ML-r²SCAN gives Y4Fe4Si7Tc6Pd3 in R-3 a predicted band gap of 0.0 eV.

ML-HSE06 + SOC gives Al0.25Ga0.75As/InAs0.4375P0.5625 on GaAs(001) (remark: this method failed a lab check) a conduction-band offset (InAs0.4375P0.5625 minus Al0.25Ga0.75As) of -0.5 eV.

ML-r²SCAN+rVV10 predicts that Hg14SnMn7K2Br46 in P1 has a hole eff. mass of 7 m_e.

ML-r²SCAN+rVV10 with HSE06 band edges predicts that Pt (001) in contact with Ca-terminated CaTiO3 (010) (orthorhombic perovskite type) has a Schottky barrier Φ_n of 1.5 eV.

ML-r²SCAN predicts that the (11-24) surface of Nb2ScB6 in P6/mmm has a WF of 4.1 eV.

ML-r²SCAN gives VGe2 on 3C-SiC(110) an interfacial energy of 2.4 J m⁻².

ML-r²SCAN+D3 gives Ge13Si33Te54 glass (remark: a learned potential made the glass) a formation energy per atom of 0.0 eV per atom.

ML-RPBE predicts that the (010) surface of CoGeSi in Pmn2_1 has an OH adsorption energy using the revised PBE functional of Hammer, Hansen and Nørskov of -0.4 eV.

ML-r²SCAN predicts that MgCu3Ti in Cmcm has a ΔE_f of -0.1 eV per atom.

ML-r²SCAN gives MgCu3As4O14 in Cc a hole eff. mass of 11 m_e.

ML-r²SCAN+rVV10 with HSE06 band edges predicts that the Re (0001)/BP (111)B interface (remark: this method failed a lab check) has a Schottky barrier Φ_n of 1.1 eV.

ML-r²SCAN predicts that Ga7Te10 in R32 has a r2SCAN-calculated ε_inf of 9.

ML-HSE06 + SOC predicts that the Si0.5625Ge0.40625Sn0.03125/Si heterojunction grown on GaAs(001) (remark: this method failed a lab check) has a conduction-band offset (Si minus Si0.5625Ge0.40625Sn0.03125) of -0.4 eV.

ML-r²SCAN gives CuLi4Sc in Cmmm a shear elastic modulus of 14 GPa.

ML-r²SCAN+U predicts that Pd2NiMnO4 in Cmmm has a predicted band gap of 0.0 eV.

ML-r²SCAN predicts that Al and Mn on each other's sites in AlMnSc in Imma (charge: 0) has a total energy change on exchanging the positions of two nearby atoms of 0.1 eV.

ML-r²SCAN gives Ru3Re on top of amorphous Al2O3, with 2 O/nm² at the interface (remark: a learned potential made the glass; this method failed a lab check) an effective workfunction Φ_eff of 4.7 eV.

ML-r²SCAN+rVV10 predicts that neutral V_{Ba} in Ba2S3 in Cm (Ba-rich) has a formation energy of 6.7 eV.

ML-r²SCAN+rVV10 gives the (001) surface of Ca5Pb6Bi4Te18 in C2/m a specific surface energy of 0.3 J m⁻².

ML-r²SCAN predicts that TlPO2F2 (thallium(I) difluorophosphate) in Cmcm has a B_0 of 20 GPa.

ML-HSE06 + SOC gives In0.25Ga0.75As/Cd0.8125Mg0.1875S on Hg0.25Mg0.75Se(001) (remark: this method failed a lab check) a conduction-band offset (Cd0.8125Mg0.1875S minus In0.25Ga0.75As) of 0.2 eV.

an ML model of the study of adsorption in HSE06 (starting from r²SCAN's structures) predicts that the (111) surface of AgMg4Lu in F-43m has a hybrid-DFT (HSE06) adsorption energy for *O of -2.8 eV.

ML-r²SCAN gives Ir4PtTi5 in P4/mmm a ΔE_f of -0.9 eV per atom.

ML-r²SCAN with hybrid band edges predicts that the 4H-SiC–amorphous Dy0.8Ta0.2O1.6 interface (remark: a learned potential made the glass; this method failed a lab check; 4f levels left out) has a conduction band offset (barrier for electrons) of 0.1 eV.